Compound	Symmetry	Method	Shear modulus [GPa]
BiSc2IrO8	Cmmm	ML-r2SCAN	80
Ba₂GaPbN	P2₁/m, No. 11	ML-r²SCAN+rVV10	22.5
ThZrN₂Te	P2₁/m, No. 11	ML-r2SCAN	37.0
Y₂TiNbGe₂	P4̄m2, No. 115	ML-r2SCAN	55
La₂Rh₃Ga	R3̄m, No. 166	ML-r2SCAN	37.6
InZr₂N	R3̄m, No. 166	ML-r2SCAN	77
CeO₂	Pbca, No. 61	ML-r²SCAN+U+rVV10	70
Np₂Co₄IrRh₅	P4/mmm, No. 123	ML-r2SCAN	78
Mg8PdBi2	I4/mmm	ML-r2SCAN	17.7
Pu₂TiGeO₈	I4₁/amd, No. 141	ML-r²SCAN+U	69
CaCo₂AsP	Immm, No. 71	ML-r²SCAN+rVV10	68
SrP₃	C2/m, No. 12	ML-r2SCAN	29.2
CdGaAsS	P1̄, No. 2	ML-r2SCAN	28.2
C12H12CoN10O2	P21/c	ML-r²SCAN+rVV10	8.1
Ta₂MoTc	Fm3̄m, No. 225	ML-r2SCAN	114
Y2Ga3HO6F	P2/m	ML-r2SCAN	41.2